Estimates, from a fitted model

Properties of Ti2AlC0.55N0.45
ML-estimated linear expansion coefficient: 9.4 10⁻⁶/K